Machine-learning estimates, not calculations

Crystal & Space group & Case & Functional & Remark & Result \\
\hline
HfO2 & Pca21 & interstitial Ni immediately neighbouring interstitial Ni & surrogate HSE06 & shallow levels aren't counted & transition level for +1/0 relative to the VBM 3.18 eV \\
β-Si3N4 & - & Fe_Si-Lu_Si complex & ML-predicted HSE06 & - & charge-conserving binding energy for Fe_Si(0) + Lu_Si(0) → Fe_Si–Lu_Si(0) 0.71 eV \\
C54 TiSi2 & - & Y on Si moving with a neighbouring V_Si & estimated r2SCAN & - & diffusion barrier 1.8 eV \\
3C-SiC & - & missing carbon atom beside chlorine in place of one carbon atom & ML-predicted HSE06 & - & binding energy (positive if they attract) (Cl_C(+3) + v_C(+2) → Cl_C–v_C(+5)) -1.91 eV \\
bixbyite Y2O3 & - & nearest-neighbour pair of one Ti atom in place of a host Y atom and In substituting for Y & ML-estimated HSE06 & shallow levels aren't counted & ε(-2/-3) − E_V 5.65 eV \\
C & Fd-3m & complex of Sb occupying one C site and a single Re atom replacing C at nearest-neighbour separation & ML-HSE06 & - & pair binding energy for a Fermi level at the conduction band's bottom 2.44 eV \\
Hf0.5Zr0.5O2 in hafnia's polar orthorhombic form, with Hf and Zr in alternate (001) planes & - & Na on Hf's site next to interstitial Co & estimated HSE06 & - & pair binding energy (Na_Hf(-3) + Co_i(+2) → Na_Hf–Co_i(-1)) 1.77 eV \\
BN & F-43m & Au_int in the +1 charge state, zinc-blende & surrogate r2SCAN & - & diffusion barrier 1.68 eV \\
MgO & - & Ge_int, q = +4, rock-salt & surrogate r2SCAN & - & activation energy for migration 2.44 eV \\
corundum (Al2O3) & - & complex of tin replacing an aluminum atom and a titanium atom occupying an aluminum site & ML-HSE06 & - & fixed-charge binding energy for Sn_Al(-1) + Ti_Al(-1) → Sn_Al–Ti_Al(-2) -0.02 eV \\
zinc-blende InP & - & Mn on the In sublattice and the V_In defect side by side & ML-predicted HSE06 & shallow levels aren't counted & transition level above valence band (+1/0) 0.26 eV \\
bulk 2H-MoS2 & - & complex of Be substituting for Mo and an extra, interstitial Li atom & ML-predicted HSE06 & - & pair binding energy at total charge -2 1.63 eV \\
diamond cubic Si & Fd-3m & S_Si substitutional defect next to interstitial Ni & ML-estimated HSE06 & - & charge-neutral pair binding energy 0.43 eV \\
crystalline InGaZnO4, with Ga and Zn ordered in rows & - & 1NN complex of one Ba atom in place of a host Zn atom with Mg at a site normally held by Zn & ML-predicted HSE06 & - & energy gain upon Ba_Zn(0) + Mg_Zn(0) → Ba_Zn–Mg_Zn(0) 0.08 eV \\
Au & - & vacancy-mediated Bi_Au (V_Au partner), fcc & ML-predicted r2SCAN & - & migration energy 0.78 eV \\
Ge-I & - & nearest-neighbor pair of a N interstitial and an extra, interstitial Fe atom & ML-predicted HSE06 & shallow levels aren't counted & charge transition level (+1/0) below the conduction band minimum 0.39 eV \\
monoclinic ZrO2 & P21/c & Al_Zr-P_Zr pair & estimated HSE06 & shallow levels aren't counted & thermodynamic -2/-4 level above the valence band 5.05 eV \\
wurtzite GaN & P63mc & nearest-neighbor pair of a K_i interstitial and substitutional carbon on the gallium sublattice & ML-estimated HSE06 & shallow levels aren't counted & transition level above valence band (+2/0) 2.81 eV \\
fluorite CaF2 & - & Ba substituting for Ca next to substitutional Ge on the Ca sublattice & surrogate HSE06 & shallow levels aren't counted & transition level below conduction band (0/-2) 1.78 eV \\
In2O3 & - & +4 state of Ge_i, bixbyite & ML-r2SCAN & - & migration barrier 1.5 eV \\
Sc2O3 & Ia-3 & interstitial Fe diffusion, bixbyite, charge +3 & ML-r2SCAN & - & activation energy for migration 1.55 eV \\
orthorhombic Si2N2O & - & C on N's site next to W on Si's site & surrogate HSE06 & shallow levels aren't counted & energy of the -1/-2 transition above the valence band top 6.38 eV \\
zircon-type HfSiO4 & - & F on the O sublattice with substitutional Re on the Hf site as its nearest neighbour & estimated HSE06 & shallow levels aren't counted & transition level above valence band (-4/-5) 7.09 eV \\
β-Ga2O3 & - & La_Ga-S_O pair & ML-HSE06 & shallow levels aren't counted & +4/+2 ionization level above the VBM 1.28 eV \\